Machine-learning estimates, not calculations

sapphire (Al2O3), Re_Al-O_i complex; ML-estimated HSE; E_bind (Re_Al (q = 0) + O_i (q = -2) ⇌ (Re_Al–O_i) (q = -2), energy released on pairing): 1.06 eV
4H-SiC in P63mc, As_Si-Cl_i complex; ML-HSE; E_bind (As_Si (q = +1) + Cl_i (q = -1) ⇌ (As_Si–Cl_i) (q = 0), energy released on pairing): 0.53 eV
ordered Hf0.5Zr0.5O2 in Pc, C_Zr-Re_Hf complex, modeled as an ordered alloy; ML-estimated HSE; E_bind (C_Zr (q = -2) + Re_Hf (q = 0) ⇌ (C_Zr–Re_Hf) (q = -2), energy released on pairing): 0.82 eV
ZnSe in F-43m, Mn migration by the vacancy mechanism, zinc-blende, on Zn's site, paired with a vacancy of Zn, charge -2; surrogate r²SCAN; migration barrier: 1.36 eV